Estimates for ideal, clean interfaces

We ran estimated r2SCAN+rVV10 on R-3m PtCoO2 (11-20) on top of P4/mmm CoPt (001) and found that its ideal work of separation (W_sep) is 3 J m-2. When W(110) on VB(111) (CrB structure) is calculated with estimated r2SCAN+rVV10 (remark: this method has passed no lab check, and failed one on pairs that react), the separation work is 5.5 J m-2. We ran estimated r2SCAN+rVV10 on a film of In (101) on α-cristobalite-structured SiO2 (111) (remark: this method failed a lab check: a work of adhesion's change between two substrates) and found that its separation work is 0.5 J m-2. We ran estimated r2SCAN+rVV10 on Pm-3m PrHg (110) on top of Cmcm Pd3S (110) and found that its ideal work of separation (W_sep) is 3.2 J m-2. When Im-3m W(110) on I-42d AgInTe2(110) is calculated with estimated r2SCAN+rVV10 (remark: this method failed a lab check: work of separation), the ideal work of separation (W_sep) is 2.1 J m-2. We ran estimated r2SCAN+rVV10 on Im-3m Na(110) on Fmmm Rb2P3(111) (remark: this method failed a lab check: work of separation) and found that its ideal work of separation (W_sep) is 0.3 J m-2. When C2/m CuNbO3 (110) on top of Cmcm CaSO4 (100) is calculated with estimated r2SCAN+rVV10, the ideal work of separation (W_sep) is 0.9 J m-2. We ran estimated r2SCAN+rVV10 on Pm-3m CsCl (110) on top of P63mc InN (11-20) and found that its ideal work of separation (W_sep) is 0.4 J m-2. We ran estimated r2SCAN+rVV10 on Im-3m Na(110) on R-3m La2GeI2(0001) (remark: this method failed a lab check: work of separation) and found that its ideal work of separation (W_sep) is 0.4 J m-2. We ran estimated r2SCAN+rVV10 on R-3m KHoS2 (0001) on top of Cccm SrGa2Te4 (110) and found that its ideal work of separation (W_sep) is 0.5 J m-2. We ran estimated r2SCAN+rVV10 on Cmcm BaPd (010) on top of Pnma GeSe (100) (remark: this method failed a lab check: work of separation) and found that its ideal work of separation (W_sep) is 1 J m-2. When Im-3m Fe (111) on top of R-3m Bi2Se3 (0001) is calculated with estimated r2SCAN+rVV10 (remark: this method failed a lab check: work of separation), the ideal work of separation (W_sep) is 1.7 J m-2.